Surrogate-model predictions

formula & space group & case & method & result \\
\hline
diamond-cubic Ge & - & one La atom in place of a host Ge atom and one N atom in place of a host Ge atom on neighbouring sites & estimated HSE06 & charge-conserving binding energy for La_Ge(-1) + N_Ge(-1) → La_Ge–N_Ge(-2) 1.35 eV \\
3C-SiC & - & Na at an interstitial site with the Be-on-Si substitution as its nearest neighbour & ML-HSE06 & binding energy (positive if they attract) (Fermi level at the valence band's top) 0.67 eV \\
InGaZnO4 & P2/m & complex of Mn substituting for In and F substituting for O at nearest-neighbour separation, an ordered alloy & ML-HSE06 & complex binding energy, F_O(+1) + Mn_In(+1) → F_O–Mn_In(+2) -0.31 eV \\
rutile (TiO2) & - & nearest-neighbour configuration of Te on the O sublattice and substitutional Zr on the Ti site & estimated HSE06 & binding energy (positive if they attract) (between neutral defects) -0.13 eV \\
polar orthorhombic HfO2 & - & Si replacing a Hf atom paired with interstitial Co & ML-predicted HSE06 & binding energy (positive if they attract) (Si_Hf(0) + Co_i(+2) → Si_Hf–Co_i(+2)) 1.17 eV \\
beta-Si3N4 & - & B on Si's site next to Re on Si's site & estimated HSE06 & binding energy (positive if they attract) (Fermi level at mid-gap) 0.82 eV \\
wurtzite AlN & - & complex of Fe replacing an Al atom and Na at an Al site & estimated HSE06 & pair binding energy at total charge -3 -0.95 eV \\
2H-WSe2 & - & interstitial H atom directly beside Zr on the W sublattice & ML-predicted HSE06 & fixed-charge binding energy (q = -1) 1.12 eV \\
rutile GeO2 & - & Si_Ge-Ti_Ge complex & ML-estimated HSE06 & binding energy of the neutral pair 0.03 eV \\
α-Al2O3 & - & S_O-Si_O complex & estimated HSE06 & reaction energy gain for S_O(0) + Si_O(-1) → S_O–Si_O(-1) 0.69 eV \\
monoclinic ZrO2 & - & Al_Zr-Mn_i pair & ML-predicted HSE06 & binding energy for all-neutral constituents 3.68 eV \\
2H-WS2 & P63/mmc & oxygen in place of one sulfur atom beside lutetium in place of one tungsten atom & estimated HSE06 & neutral complex dissociation energy 0.66 eV \\
alpha-quartz SiO2 & P3221 & empty Si lattice site next to an extra F atom between lattice sites & ML-HSE06 & binding energy of the complex formed via v_Si(0) + F_i(+1) → v_Si–F_i(+1) 2.89 eV \\
wurtzite BeO & P63mc & Zr on Be's site next to interstitial vanadium (V, which isn't a vacancy) & ML-predicted HSE06 & binding energy (positive if they attract) (Zr_Be(-1) + vanadium_i(-1) → Zr_Be–vanadium_i(-2)) 2.86 eV \\
HfSiO4 & I41/amd & Y_Si substitutional defect with the Co interstitial as its nearest neighbour & ML-predicted HSE06 & binding energy associated with Y_Si(-1) + Co_i(0) → Y_Si–Co_i(-1) 0.4 eV \\
cubic Y2O3 & - & interstitial Cu beside Ca on the Y site & estimated HSE06 & binding energy, neutral complex from neutral partners 4.86 eV \\
diamond & - & Mo_C-N_i pair & ML-predicted HSE06 & binding energy when E_F lies at the conduction band's bottom 2.21 eV \\
diamond cubic Si & Fd-3m & nearest-neighbor pair of a Cl_i interstitial and Ag in place of one Si atom & ML-estimated HSE06 & charge-conserving binding energy for Ag_Si(-1) + Cl_i(+1) → Ag_Si–Cl_i(0) 1.28 eV \\
β-Ga2O3 & - & nearest-neighbour configuration of S occupying one O site and Y substituting for Ga & ML-predicted HSE06 & equilibrium binding energy at the conduction band's bottom -0.36 eV \\
Si2N2O & Cmc21 & C on the N sublattice next to the Se_O substitutional defect & ML-predicted HSE06 & binding energy (positive if they attract) (Fermi level at mid-gap) 0.16 eV \\
alpha-SnO & P4/nmm & one Cl atom in an interstitial position directly beside Al occupying one Sn site & surrogate HSE06 & binding energy of the pair in charge state +1 0.66 eV \\
rhombohedral LaAlO3 & - & complex of iron at an aluminum site and an iron atom occupying an aluminum site & estimated HSE06 & Fermi-level-dependent binding energy at mid-gap 0.2 eV \\
bixbyite In2O3 & - & Zr on the In sublattice as a nearest neighbour of an interstitial N atom & ML-estimated HSE06 & pair binding energy (Zr_In(+1) + N_i(0) → Zr_In–N_i(+1)) 0.41 eV \\
cubic BN & - & complex of an interstitial Mn atom and one Na atom in place of a host B atom at nearest-neighbour separation & surrogate HSE06 & binding energy of the pair in charge state -1 2.73 eV \\